Surrogate-model predictions

monoclinic HfO2 in P21/c, In on Hf's site next to O on Hf's site
functional: surrogate DFT-HSE06
remark: shallow levels aren't counted
transition level above valence band (-1/-2): 3.37 eV